ML-r2SCAN predicts that Hf4Ir3Al [C2/m] has a plasma frequency of 3.05 eV.
ML-HSE06 + SOC predicts that In0.4375Ga0.5625P/Zn0.6875Mg0.3125S0.4375Te0.5625 on GaAs(001) (remark: this method failed a lab check) has an electron barrier from the first layer into the second of 0.30 eV.
ML-r2SCAN+U gives FeBaO2(11-21) surface [P3121] an ionization energy of 3.33 eV.
ML-r2SCAN+rVV10 predicts that the PtSe2(0001) [P-3m1]/ZrSe2(0001) [P-3m1] interface (remark: this method failed a lab check) has a work of separation of 0.31 J/m².
ML-HSE06 gives Ni on In's site in NaMg2In5SnS12 [P21] (remark: further charges may be stable) a transition level above valence band (0/-1) of 0.75 eV.
ML-r2SCAN gives a neutral oxygen vacancy defect in ordered Hg0.25Zn0.75O [Pmn21] (oxygen chemical potential at its upper limit) a defect formation energy of 1.99 eV.
ML-r2SCAN+rVV10 gives Pb(001) on top of Ti-terminated Ti2SC(0001) (remark: this method failed a lab check) a work of separation of 2.66 J/m².
ML-r2SCAN predicts that an isolated Zn impurity in bcc W has a heat of solution from its element of 1.23 eV.
ML-r2SCAN+rVV10 predicts that P63/mmc AuSn(10-11) on P-3m1 BaMg2Sb2(0001) (remark: this method failed a lab check) has a work of separation of 1.20 J/m².
ML-r2SCAN+U+rVV10 gives Rb2Mn2NbCl4F8 [Cmce] a hole mass of 6.3 m_e.
ML-r2SCAN gives PdCoO2 deposited on AlGaN2(0001) an interface energy of -2.40 J/m².
an ML model of a dielectric-dependent hybrid + SOC predicts that the interface of KTaxNb1−xO3 (x = 0.5) with Ba0.5Pb0.5Sn0.25Ti0.75O3, coherently strained to (001)-oriented Sr0.5Pb0.5GeO3 (remark: this method failed a lab check) has a hole barrier from the first layer into the second of -0.94 eV.
ML-r2SCAN gives MgB2SnN4 [I-42m] a static permittivity of 11.7.
ML-r2SCAN predicts that PtRu12Sn2Zr21Li3 [P4/mmm] has a predicted band gap of 0.00 eV.
ML-r2SCAN+rVV10 gives Ru(0001) on top of Ti-terminated Ti2SnC(0001) (remark: this method failed a lab check) a work of separation of 5.67 J/m².
ML-r2SCAN+rVV10 predicts that ordered Na1.5Li0.5MgSiO4 [Pca21] (temperature: 300) has a mean lattice thermal conductivity with one isotope of each element at 300 K by the Boltzmann equation in r2SCAN of 3.16 W/(m K).